Crystal & Symmetry & Case & Method & Remark & Result \\
\hline
Ir (110)/ML TiS$_3$ & - & - & ML-r2SCAN+rVV10 & - & unrelaxed work of separation 3.06 J/m² \\
C9H13ClO4 & P21 & interstitial C & ML-r2SCAN with HSE06 band edges & further charges may be stable & transition level above valence band (+1/0) 1.88 eV \\
(HfO$_2$)$_{0.425}$(ZrO$_2$)$_{0.279}$(La$_2$O$_3$)$_{0.117}$(TiO$_2$)$_{0.179}$ glass & - & - & ML-r2SCAN+rVV10 & a learned potential made the glass & formation energy -3.69 eV/atom \\
PbO & P4/nmm & C at the O position, in the growth environment that most promotes this defect & ML-r2SCAN+rVV10 with HSE06 band edges & further charges may be stable & formation energy with Fermi level in mid gap 4.68 eV \\
Fe$_2$Ni$_2$Ir & P4/nmm & - & ML-DFT-r2SCAN & - & plasma frequency 4.62 eV \\
Zr$_4$NiP$_4$ & Amm2 & - & ML-DFT-r2SCAN & - & bulk modulus 148 GPa \\
AlGaN (Al content 25%)/AlInN (Al content 37.5%) heterojunction grown on AlN(0001) & - & - & ML-HSE06 + spin-orbit coupling & this method failed a lab check & electron barrier from the first layer into the second -1.21 eV \\
AgTeO4 & Pca21 & - & ML-r2SCAN0 & - & static dielectric constant 13.3 \\